crystal, symmetry, functional, ionization potential [eV]
LaMoSbO6 (100) surface, #4, ML-r²SCAN, 6.81